# Output of a DFT surrogate for known or invented materials (not calculations)

ML-r2SCAN run on a-Zr0.32Co0.26Al0.2B0.22 (remark: a learned potential made the glass; the modulus is about 15% above a fully relaxed glass's) finished: E = 141 GPa
ML-r2SCAN+rVV10 run on amorphous As47S37Sn16 oxide (remark: a learned potential made the glass) finished: E = 50.4 GPa
ML-r2SCAN+rVV10 run on glassy Si0.59Ca0.31Ta0.1O1.74 (remark: a learned potential made the glass) finished: E = 69 GPa
ML-r2SCAN run on a-Co0.87Hf0.04B0.09 (remark: a learned potential made the glass; the modulus is about 15% above a fully relaxed glass's) finished: E = 159 GPa